Machine-learning estimates for known or invented materials (not calculations).

CuRhTi$_2$ (space group #160) was studied in ML-r2SCAN+rVV10, where its Debye temperature equals 370 K.

NiIrO$_5$ (space group #15) was studied in ML-r2SCAN, where its Debye temperature equals 405 K.

Within ML-r2SCAN, CoYOSe (space group #129) is found to have a Debye temperature of 329 K.

Within ML-r2SCAN, SnSc$_4$Ge$_2$ (space group #122) is found to have a Debye temperature of 374 K.

Within ML-r2SCAN, Sc2Rh2Ga3Ge (space group Cm) is found to have a Debye temperature of 339 K.

Pd$_3$Ga$_9$Al$_4$Mg (space group #156) was studied in ML-r2SCAN, where its Debye temperature equals 276 K.

Within ML-r2SCAN, AlScAu$_2$ (space group #194) is found to have a Debye temperature of 277 K.

Cu$_4$Li$_3$Te$_6$ (space group #12) was studied in ML-r2SCAN+rVV10, where its Debye temperature equals 174 K.

Within ML-r2SCAN, Rh$_7$CoFeAl$_{17}$Sr$_7$ (space group #156) is found to have a Debye temperature of 342 K.

Co$_3$Sr$_2$ (space group #164) was studied in ML-r2SCAN, where its Debye temperature equals 210 K.

Within ML-r2SCAN+rVV10, BiNa$_3$Se$_3$ (space group #62) is found to have a Debye temperature of 181 K.

GaRu$_4$Pd$_4$ (space group #139) was studied in ML-r2SCAN, where its Debye temperature equals 391 K.

Li3CoN2 (space group Ibam) was studied in ML-r2SCAN, where its Debye temperature equals 699 K.

La2ZrCuV2Se2 (space group P-4m2) was studied in ML-r2SCAN, where its Debye temperature equals 284 K.

Within ML-r2SCAN, Au$_{12}$V$_3$NbTa$_2$ (space group #47) is found to have a Debye temperature of 230 K.

VLuN (space group #156) was studied in ML-r2SCAN, where its Debye temperature equals 417 K.